# Neural-network predictions for known or invented materials (not calculations)

[ML-r²SCAN] Ti₃Fe₂C (Pmm2, orthorhombic), (1 1 0) facet: surface energy = 2.12 J/m2
[ML-r²SCAN] YNiO₃ (R-3c, rhombohedral), (10-14) facet: surface energy = 1.39 J/m2
[ML-r²SCAN] CaCu₃In₂ (Cmcm, orthorhombic), (0 0 1) facet: surface energy = 0.95 J/m2
[ML-r2SCAN+rVV10] Li₃AsSe₄ (Pmn2₁, orthorhombic), (1 0 1) facet: surface energy = 0.33 J/m2
[ML-r²SCAN] TiV₁₀C₆ (P2₁, monoclinic), (1 1 -2) facet: surface energy = 2.94 J/m2
[ML-r2SCAN+rVV10] K₂Cr₂TiS₆ (C2/m, monoclinic), (1 1 -1) facet: surface energy = 0.57 J/m2
[ML-r²SCAN] In₂CuTaO₆ (P2₁/c, monoclinic), (0 1 0) facet: surface energy = 0.91 J/m2
[ML-LDA] HfZrRe₄MoN₁₀ (P1, triclinic), (1 0 -1) facet: surface energy = 2.37 J/m2
[ML-GGA-PBEsol] Ta2V4Cr6Ga3Ni3 (P4/m), (001) surface: surface energy = 2.82 J/m2
[ML-r2SCAN+rVV10] Rb₃Sr₃Cu₈Se₃S₁₂ (I4mm, tetragonal), (1 1 0) facet: surface energy = 0.51 J/m2
[ML-r²SCAN] CaLaTa₄N₈ (Amm2, orthorhombic), (0 1 0) facet: surface energy = 1.44 J/m2
[ML-r2SCAN+rVV10] C₁₄H₁₁NO₃S (P-1, triclinic), (1 0 -4) facet: surface energy = 0.12 J/m2
[ML-r2SCAN+rVV10] RhIn31Sb32 (Cm), (010) surface: surface energy = 0.61 J/m2
[ML-r²SCAN] LiSnP (P63mc), (0001) surface: surface energy = 0.38 J/m2
[ML-r²SCAN] Pt₃CoBe₄ (Im-3m, cubic), (1 0 0) facet: surface energy = 2.35 J/m2
[ML-r2SCAN+D4] AgBi₃ (Imm2, orthorhombic), (0 3 1) facet: surface energy = 0.42 J/m2